Estimates for ideal, clean interfaces

formula & theory & remark & work of separation [J/m²] \\
\hline
Ca(111) (Fm-3m) grown on YSe(100) (Fm-3m) & ML-predicted r²SCAN+rVV10 & - & 0.83 \\
InAs(100) (F-43m) grown on CaHBr(001) (P4/nmm) & ML-predicted r²SCAN+rVV10 & - & 0.19 \\
Ti2GaN(0001) (P6_3/mmc) grown on NbAs2(10-1) (C2/m) & ML-predicted r²SCAN+rVV10 & - & 3.42 \\
Cu2SnTe3(010) (Imm2) grown on MgH2(110) (P4_2/mnm) & ML-predicted r²SCAN+rVV10 & this method failed a lab check: work of separation & 0.37 \\
SrO2(001) (I4/mmm) grown on Ca2Ge(001) (Pnma) & ML-predicted r²SCAN+rVV10 & - & 1.62 \\
ScAuSn(110) (F-43m) grown on LaGaO3(001) (Pnma) & ML-predicted r²SCAN+rVV10 & - & 1.63 \\
Fm-3m TiC(100) on R32 Ni3Se2(10-11) & ML-predicted r²SCAN+rVV10 & - & 1.41 \\
PdAs2(111) (Pa-3) grown on TaGe2(0001) (P6_222) & ML-predicted r²SCAN+rVV10 & - & 2.53 \\